MoNi2Ir in Pnma by ML-r²SCAN => interband ε2 (0.75 eV) 64
MgIrF₆ in Fm3̄m by ML-r²SCAN => interband ε2 (0.75 eV) 0.122